The following values are all machine-learning estimates of the named functional's results, rather than calculations or measurements. Some random noise has been added.

Density functional theory with surrogate hybrid DFT (HSE06) puts the binding energy (positive if they attract) (between neutral defects) for Ni on Ge's site next to interstitial Hf in zinc-blende SiGe (F-43m, an ordered alloy) at 2.37 eV.
Here the segregation energy (negative when the best interface site is more stable than a site inside the semiconductor) for one manganese atom in an interstitial position placed at the Os-on-Si(111) interface (remark: an idealized interface) is given by surrogate DFT (r2SCAN) as about -3.00 eV.
If you need the segregation energy (energy change on moving the dopant from inside the semiconductor to its most stable interface site) for Sc3Si5 on SiGe(110) with substitutional aluminum at the interface (remark: an idealized interface), surrogate DFT (r2SCAN) gives -0.5 eV.
Evaluating the relaxed adhesion energy (work per area to split the interface, minimized over which surface keeps the impurity) for N-terminated ε-TaN-type TaN(11-21) covered first with a sheet density of 8.6e14 phosphorus atoms per cm² and then with NiAl(110) (remark: this method has passed no lab check, and failed one on pairs that react) with surrogate r²SCAN+rVV10 gives 2.33 J m-2.
The bulk-to-interface transfer energy (dopant energy at the best interface site minus that in the semiconductor) for a substitutional bismuth atom at an interface site in the Sn0.6Zn0.4O1.6/Si(100) stack (remark: an idealized interface; a learned potential made the glass), according to surrogate DFT (r2SCAN), is -1.68 eV.
For a defect pair of Ta at an interstitial site and Au at an interstitial site (Taᵢ–Auᵢ) in baddeleyite (zirconium(IV) oxide), surrogate hybrid DFT (HSE06) gives the binding energy (positive if they attract) (between neutral defects) as 1.57 eV.
For an interstitial Cr atom next to an interstitial vanadium atom in ZrSiO₄ (I4₁/amd), the surrogate hybrid DFT (HSE06) binding energy (positive if they attract) (between neutral defects) is about 1.4 eV.
Property: binding energy for neutral pair from neutral constituents (positive if bound); system: the Mg–Ti complex (Mg_Ge–Ti_i) in germanium; surrogate hybrid DFT (HSE06) value: 1.87 eV.
With the surrogate hybrid DFT (HSE06) functional, the binding energy (neutral defects, positive if bound) for the complex formed by the Pt interstitial and a Ni substitutional (Pt_i–Ni_Si) in diamond cubic Si (Fd-3m, #227) works out to 1.90 eV.
Surrogate DFT (r2SCAN) puts the relaxed work of separation (impurity left on the energetically preferred surface) for the Ag(111)/baddeleyite-type HfO2(001) junction incorporating oxygen at an areal density of 6.3 nm^-2 (remark: not checked against measurements) at 1.1 J m-2.
Turning to Nb on Be's site next to Si on O's site in wurtzite BeO (P63mc), the surrogate hybrid DFT (HSE06) binding energy (positive if they attract) (between neutral defects) amounts to 4.24 eV.
The surrogate DFT (r2SCAN) number for the relaxed separation energy per unit area of the Ag(001)-on-ZnO(10-10) interface carrying fluorine at a dose of 5.0e14 cm^-2 (remark: not checked against measurements) is 0.9 J m-2.
Question: For Au on Sc's site next to H on O's site in cubic Sc2O3 (Ia-3), what is the binding energy E$_b$ (positive means attraction) for neutral pair from neutral constituents in surrogate hybrid DFT (HSE06)? Answer: about 1.4 eV.
Modelling Mo on Sc's site next to interstitial Zr in cubic Sc2O3 (Ia-3) with surrogate hybrid DFT (HSE06), one finds that the binding energy (positive if they attract) (between neutral defects) is 3.85 eV.
Using surrogate hybrid DFT (HSE06), we find that the binding energy (positive if they attract) (between neutral defects) for the Pd$_\text{Ge}$-Sn$_\text{Si}$ complex in zinc blende GeSi (atomically ordered alloy) is about 0.4 eV.
